Machine-learning estimates, not calculations

1. KErTe₂(101̄4) with a Mo(110) overlayer: ML-predicted r²SCAN+rVV10 (remark: this method failed a lab check: work of separation) work of separation 1.6 J m-2
2. Pd(001) in contact with HfO₂(001) (tetragonal zirconia structure): ML-predicted r²SCAN+rVV10 (remark: this method failed a lab check: a work of adhesion's change between two substrates) work of separation 1.3 J m-2